Machine-learning estimates for real and hypothetical materials

ML-HSE06 + SOC predicts that the GaAsSb (31.25% Sb)/In0.25Al0.75As0.875P0.125 heterojunction, pseudomorphic on In0.625Al0.375As(001) (remark: this method failed a lab check) has a valence band step from In0.25Al0.75As0.875P0.125 to GaAs0.6875Sb0.3125 of 0.68 eV.

ML-HSE06 gives K2ZrS6H6 (#147) an estimated E_gap of 3.33 eV.

ML-r2SCAN+rVV10 gives non-crystalline Al0.7Si0.19La0.11OxNy (N/(N+O) = 0.5) (remark: a learned potential made the glass) a Young's modulus of elasticity of 168 GPa.

ML-r²SCAN gives CuCoHf2Ge2 (#129) an enthalpy of formation of -0.58 eV per atom.

ML-r²SCAN gives HfSe2W3Mo6 (#65) a Drude plasma frequency of 4.22 eV.

ML-HSE06 predicts that the SbMgVO4 (111) surface (#63) (from the bulk band edges) has an ionization potential of 5.19 eV.

ML-r2SCAN+rVV10 gives Cs2Pd3PtSe6 (R-3m) a hole mass of 1.91 m_e.

ML-r²SCAN gives a-Al9Hf14Ni77 (remark: a learned potential made the glass) a ΔE_form of -0.27 eV per atom.